Estimated by a model fitted to DFT

Q: What does ML-predicted r2SCAN+rVV10 give for Pm-3m NiAl(110) on Fm-3m KF(100) (remark: this method failed a lab check: work of separation)?
A: The work of separation is 0.4 J/m².

Task: estimate the ML-predicted r2SCAN+rVV10 result for P-421m BaTe3(100) on P212121 BeO2H2(011).
Answer: work of separation 0.65 J/m²

Q: What does ML-predicted r2SCAN+rVV10 give for the ZrRh3 (110)/YCrO3 (001) interface (remark: this method failed a lab check: work of separation)?
A: The work of separation is 2.64 J/m².

Task: estimate the ML-predicted r2SCAN+rVV10 result for the LaPb3 (110)/ZrGe (001) interface.
Answer: work of separation 1.57 J/m²

Q: What does ML-predicted r2SCAN+rVV10 give for Cmcm ZrSi(010) on C2/m NbSb2(20-1)?
A: The work of separation is 1.67 J/m².

Q: What does ML-predicted r2SCAN+rVV10 give for the ZrOS (110)/KBr (110) interface?
A: The work of separation is 0.47 J/m².

Q: What does ML-predicted r2SCAN+rVV10 give for the TiRe (110)/Ti (10-10) interface?
A: The work of separation is 5.22 J/m².

Q: What does ML-predicted r2SCAN+rVV10 give for the trigonal GeO2 (10-11)/TbN (100) interface?
A: The work of separation is 2.11 J/m².